Surrogate-model predictions

ML-r2SCAN predicts that the -2 state of vacancy-mediated C_Zn (V_Zn partner) in zinc-blende ZnSe has an activation energy for migration of 1.98 eV.

ML-HSE06 gives migration of interstitial Ni in SiC [F-43m] (3C, charge +1) a migration enthalpy of 1.9 eV.

ML-r2SCAN gives the Sn interstitial in the +2 charge state in La2O3 (hexagonal) a rate-limiting migration barrier of 1.43 eV.

ML-HSE06 predicts that Ge atom at an interstitial site [-2] in HfSiO4 (zircon-type) has an activation energy for migration of 0.83 eV.

ML-estimated r2SCAN predicts that Cd atom at an interstitial site in the +2 charge state in SiO2 [P3221] (α-quartz) has a migration barrier of 0.12 eV.

estimated HSE06 gives interstitially diffusing F, q = +1 in θ-Al2O3 a rate-limiting migration barrier of 1.9 eV.

ML-estimated r2SCAN predicts that the +2 state of interstitially diffusing Ca in zinc-blende BAs has an energy barrier for diffusion (excluding formation) of 2.02 eV.

ML-HSE06 predicts that Sn migration by the interstitial mechanism in AlAs [F-43m] (zinc-blende, charge +2) has a hopping barrier for long-range diffusion of 1.51 eV.

ML-predicted HSE06 gives Ni migration by the interstitial mechanism in InP [F-43m] (zinc-blende, charge 0) a kinetic barrier to long-range diffusion of 0.7 eV.

estimated r2SCAN gives interstitial Te in charge state -2 in zinc-blende GaP a migration barrier of 1.21 eV.

ML-predicted r2SCAN gives the +6 state of mobile interstitial Te in BeO (wurtzite) a long-range migration barrier of 4.51 eV.

estimated HSE06 predicts that the 0 state of vacancy-mediated Se_O (V_O partner) in ZrO2 [P42/nmc] (tetragonal) has an energy barrier for diffusion (excluding formation) of 3.75 eV.

ML-r2SCAN gives Ni interstitial carrying total charge +1 in GaSb [F-43m] (zinc-blende) an activation energy for migration of 0.33 eV.

estimated r2SCAN gives migration of interstitial Cr in Si [Fd-3m] (diamond-cubic, charge 0) a long-range migration barrier of 0.96 eV.

ML-r2SCAN predicts that Ar on interstitial sites [-2] in rock-salt MgO has a diffusion barrier of 1.47 eV.

estimated HSE06 predicts that Br hopping via vacancies in Ga2O3 [C2/m] (β-phase, on O's site, paired with a vacancy of O, charge +3) has an energy barrier for diffusion (excluding formation) of 2.09 eV.

ML-estimated r2SCAN predicts that migration of interstitial Sn in SiGe [F-43m] (ordered zinc-blende, charge +1) has a migration barrier of 1.36 eV.

ML-HSE06 gives Mo interstitial, q = 0 in ZnO [P63mc] (wurtzite) a hopping barrier for long-range diffusion of 1.14 eV.

estimated r2SCAN predicts that Ga-site Re with an adjacent Ga vacancy in the -4 charge state in zinc-blende GaAs has a hopping barrier for long-range diffusion of 2.12 eV.

ML-r2SCAN gives Co atom at an interstitial site with charge +2 in TiO2 (rutile) a diffusion barrier of 0.7 eV.

ML-HSE06 gives Pt(i)(+1) in SnO2 [P42/mnm] (rutile) a migration barrier of 0.55 eV.

surrogate r2SCAN gives Ru atom at an interstitial site, q = +2 in polar orthorhombic HfO2 an energy barrier for diffusion (excluding formation) of 3.05 eV.